Estimated by a model fitted to DFT

[ML-predicted HSE06] monoclinic HfO2 (P21/c), carbon interstitial defect complexed with a vanadium interstitial defect (remark: shallow levels aren't counted): (+/2+) thermodynamic transition level above the valence band edge = 2.55 eV
[estimated HSE06] 3C-SiC (F-43m), Mg on C's site next to S on C's site: binding energy (neutral pair from neutral constituents, positive if bound) = 3.23 eV
[estimated HSE06] alpha-Al2O3 (R-3c), C_Al–K_Al: binding energy (C_Al′′′ + K_Al′′ + 2 e⁻ -> (C_Al–K_Al)′′′′′′′, positive if bound) = 0 eV
[estimated HSE06] m-ZrO2, Ba_Zr–Na_i: binding energy (neutral pair from neutral constituents, positive if bound) = 3.88 eV